Surrogate-model predictions:

formula; space group; system; functional; result
PbGe2Te3; Cmc21; -; ML-r²SCAN+rVV10; single-crystal elastic constant C33 44 GPa
BaNi3Si3; Pm-3n; -; ML-DFT (r2SCAN); ρ 5.71 g/cm³
BaCuSbO6; P312; -; ML-DFT (r2SCAN); bandwidth of spin-wave excitations 10.8 meV
ordered SrIr2Sn0.5Ge1.5; P-4m2; -; ML-DFT (r2SCAN); cohesive energy per atom 5.32 eV per atom
GeBi3; R-3m; -; ML-r²SCAN+rVV10; reflectance at 550 nm 78.6 %
InFe3N4; Cm; at a temperature of 300 K; ML-DFT (r2SCAN); κ-weighted median phonon speed 2.92 km/s
HoAuP2; P3m1; -; ML-DFT (r2SCAN); ε′(633 nm) 9.1
Zr5Hf6CO24; R3; -; ML-r²SCAN+U; density-of-states mass of conduction electrons 8.2 m_0
TaVMo3; Cmcm; -; ML-DFT (r2SCAN); bare conduction-electron plasma energy E_p 6.71 eV
Ca2Cu3As2; C2/m; -; ML-DFT (r2SCAN); reflectance at 450 nm 41.7 %
ZnAlTi(PO4)3; R3c; -; ML-r²SCAN+U; ρ 3.29 g/cm³
Pd7GaMn2Te2; I4/mmm; -; ML-DFT (r2SCAN); ω_p,min 2.16 eV
NiGeSe; P-3m1; -; ML-r²SCAN+rVV10; reflectance at 450 nm 53.1 %
La5Mg8Si8; C2/m; -; ML-DFT (r2SCAN); reflectance at 650 nm 48.7 %
FeSi2Bi3MoN7F5; Cm; -; ML-r²SCAN+rVV10; net magnetic moment μ 0.000 μB per atom
Sr2InNbO6; Fm-3m; -; ML-r²SCAN + SOC; spin-splitting energy ΔE (CB) 0.0 meV